Predictions of a model fitted to DFT for materials that may not exist

In0.875Al0.125As/Al0.125Ga0.875As0.8125P0.1875 on InP(001) was studied in ML-HSE06 with spin–orbit coupling (remark: this method failed a lab check), where its electron barrier from the first layer into the second equals 0.38 eV.

Within ML-HSE06 with spin–orbit coupling, the GaAs₁₋ₓPₓ (x = 0.5625)–In₀.₁₂₅Al₀.₈₇₅As₀.₁₂₅P₀.₈₇₅ heterointerface on a (001) GaAs substrate (remark: this method failed a lab check) is found to have an electron barrier from the first layer into the second of -0.41 eV.

the InₓAl₁₋ₓSb (x = 0.5625)–In₀.₇₅Al₀.₀₆₂₅Ga₀.₁₈₇₅As₀.₃₇₅Sb₀.₆₂₅ heterointerface on a (001) GaSb substrate was studied in ML-HSE06 with spin–orbit coupling (remark: this method failed a lab check), where its electron barrier from the first layer into the second equals -0.82 eV.

the Al₀.₈₁₂₅Ga₀.₁₈₇₅As₀.₆₂₅Sb₀.₃₇₅–InₓAl₁₋ₓAs (x = 0.0625) heterointerface on a (110) AlAs₀.₂₅Sb₀.₇₅ substrate was studied in ML-HSE06 with spin–orbit coupling (remark: this method failed a lab check), where its electron barrier from the first layer into the second equals -0.22 eV.

the Si₁₋ₓGeₓ (x = 0.6875)–Al₀.₈₁₂₅Ga₀.₁₈₇₅As₀.₅₆₂₅P₀.₄₃₇₅ heterointerface on a (001) GaAs substrate was studied in ML-HSE06 with spin–orbit coupling (remark: this method failed a lab check), where its electron barrier from the first layer into the second equals -0.05 eV.

the Si₁₋ₓGeₓ (x = 0.6875)–Si₁₋ₓGeₓ (x = 0.84375) heterointerface on a (110) Ge substrate was studied in ML-HSE06 with spin–orbit coupling (remark: this method failed a lab check), where its electron barrier from the first layer into the second equals 0.03 eV.

Si0.09375Ge0.90625/In0.875Al0.125P on Zn0.75Mg0.25Se(001) was studied in ML-HSE06 with spin–orbit coupling (remark: this method failed a lab check), where its electron barrier from the first layer into the second equals 0.11 eV.

Within ML-HSE06 with spin–orbit coupling, the HgₓCd₁₋ₓSe (x = 0.25)–InₓGa₁₋ₓSb (x = 0.0625) heterointerface on a (001) GaAs substrate (remark: this method failed a lab check) is found to have an electron barrier from the first layer into the second of 0.92 eV.